Approximate values from a learned model.

formula	symmetry	theory	hole effective mass mh* [m0]
Tl6P22H3S21	Cc, no. 9	ML-r2SCAN	7.2